Estimates from a network trained on simulations for known or invented materials

ML-r2SCAN gives Co4PdGa5 (P4/m) a predicted bandgap of 0.00 eV.

ML-r2SCAN predicts that Ra2BiRhO6 (P-1) has a predicted bandgap of 0.00 eV.

ML-r2SCAN predicts that Ga7Al9SiGe15 (R3m) has a predicted bandgap of 0.32 eV.

ML-r²SCAN+rVV10 predicts that C5H13RbN2O9P2 (P-1) has a predicted bandgap of 5.10 eV.